Calculated results with some random noise added

Formula	Symmetry	System	Method	Remark	Result
hexagonal La2O3	-	V_La-mediated Si_La diffusion, doubly negative	approximate DFT-r2SCAN	The lowest form's or the saddle's largest moves, in the smaller cell and then in HSE06, add up to over 0.8 Å, so HSE06's value is less sure	migration barrier (within the (0 0 1) plane) 2.63 eV
β-Si3N4	P63/m	Ge on Si's site next to Mg on Si's site	approximate DFT-HSE06	the host may rearrange around Ge_Si–Mg_Si(+1)	transition level above valence band (+1/0) -0.01 eV
Si	-	Sn_Si–Zn_Si pair	approximate DFT-HSE06	at or just beyond a band edge in HSE06	transition level above valence band (+1/0) 0.03 eV
C	Fd-3m	As on C's site next to Ge on C's site	approximate DFT-HSE06	As_C–Ge_C(-1) has rearranged away from the named sites; the host may rearrange around As_C–Ge_C(-1)	transition level above valence band (+1/-1) 3.8 eV